Estimated by a model fitted to DFT

| Compound | Method | Work of separation [J/m^2] |
|---|---|---|
| TaIr₃ (111)/tetragonal YSi₂ (001) stack | ML-r2SCAN+rVV10 | 3.98 |